Surrogate-model predictions

Formula, Functional, Remark, Work of separation [J/m²]
V(110) on ZnWO4(010) (wolframite structure), ML-r2SCAN+rVV10, this method failed a lab check: a work of adhesion's change between two substrates, 2.7
cubic Cr(110)/hexagonal Hf5Al3N(10-10), ML-r2SCAN+rVV10, -, 3.57
Im-3m W(110) on P6/mmm SrPd5(0001), ML-r2SCAN+rVV10, -, 5.06
P-6m2 MoP(0001) on Fm-3m Cu(111), ML-r2SCAN+rVV10, -, 4.04
hexagonal WC(10-10)/cubic Ir3Ge7(100), ML-r2SCAN+rVV10, -, 3.02
cubic SrPd2(100)/hexagonal ZrTe(10-10), ML-r2SCAN+rVV10, -, 1.53
I4/mcm RbN3(001) on I-42d ZnSnSb2(100), ML-r2SCAN+rVV10, -, 0.52
hexagonal WC(10-11)/cubic LiGa(111), ML-r2SCAN+rVV10, -, 2.49
Pnnm FeP2(001) on R-3 CaSnO3(0001), ML-r2SCAN+rVV10, -, 1.13
orthorhombic Pd3Te2(021)/hexagonal BaAg5(0001), ML-r2SCAN+rVV10, -, 1.81
rhombohedral Ge4As2Te7(0001)/tetragonal BiOF(001), ML-r2SCAN+rVV10, -, 0.31
hexagonal PdTe(10-10)/hexagonal Pd2Si(0001), ML-r2SCAN+rVV10, -, 1.76
cubic TbMg(111)/cubic Pt(110), ML-r2SCAN+rVV10, -, 4.88
cubic Nb(100)/orthorhombic HfSi(110), ML-r2SCAN+rVV10, -, 3.59
hexagonal LaZn5(10-10)/cubic Ag(100), ML-r2SCAN+rVV10, -, 2.1
cubic SrTiO3(110)/cubic K2Te(110), ML-r2SCAN+rVV10, -, 0.75
RuAl(110) on Mg-ended MgB2(0001) (aluminium diboride structure), ML-r2SCAN+rVV10, "this method has passed no lab check, and failed one on pairs that react", 3.16
tetragonal TiH2(101)/hexagonal Zr5Al3C(0001), ML-r2SCAN+rVV10, -, 2.52
monoclinic NbSb2(10-1)/tetragonal Hf3Si2(110), ML-r2SCAN+rVV10, -, 3.4
hexagonal Lu(10-10)/monoclinic YTaO4(001), ML-r2SCAN+rVV10, this method failed a lab check: work of separation, 1.99
Pm-3m CoAl(110) on Amm2 BaTiO3(100), ML-r2SCAN+rVV10, this method failed a lab check: work of separation, 1.96
rhombohedral MgTiO3(0001)/orthorhombic YAlO3(110), ML-r2SCAN+rVV10, -, 1.82
BeO(11−20)–Pb(001) interface, ML-r2SCAN+rVV10, this method failed a lab check: a work of adhesion's change between two substrates, 0.35
cubic Rh2P(111)/triclinic Mg2V2O7(001), ML-r2SCAN+rVV10, this method failed a lab check: work of separation, 1.04